Surrogate-model predictions

{"formula": "monoclinic HfO2", "case": "V_O-mediated N_O diffusion, 1+ charge state", "xc": "surrogate r²SCAN", "migration barrier [eV]": 2.24}